Estimated by a model fitted to DFT

At the estimated r2SCAN+rVV10 level, F-43m ZnTe(111)A covered by Fm-3m SrCl2(111) shows a work of separation of 0.49 J/m².
At the estimated r2SCAN+rVV10 level, Aea2 Si2CN4(100) covered by Pm-3m LiTl(110) (remark: this method failed a lab check: work of separation) shows a work of separation of 1.29 J/m².
According to estimated r2SCAN+rVV10, Ccce AuSn4(110) on Fm-3m LaP(100) (remark: this method failed a lab check: work of separation) has a work of separation of 1.11 J/m².
At the estimated r2SCAN+rVV10 level, Fd-3m Si(111) covered by P63/mcm Sc5Ge3(0001) (remark: this method failed a lab check: work of separation) shows a work of separation of 2.87 J/m².
At the estimated r2SCAN+rVV10 level, Ce(001) on ZnAl2O4(001) (spinel structure) (remark: this method failed a lab check: a work of adhesion's change between two substrates) shows a work of separation of 1.79 J/m².
According to estimated r2SCAN+rVV10, P-3m1 Co2AlSi2(0001) on P63/mmc Er(10-10) has a work of separation of 3.61 J/m².
At the estimated r2SCAN+rVV10 level, Imm2 SrSi6N8(100) covered by P4/mmm Sr2Nb5O9(001) (remark: this method failed a lab check: work of separation) shows a work of separation of 1.69 J/m².
At the estimated r2SCAN+rVV10 level, P4/mmm Ba2Nb5O9(001) on Pm-3m SmRh(111) shows a work of separation of 2.45 J/m².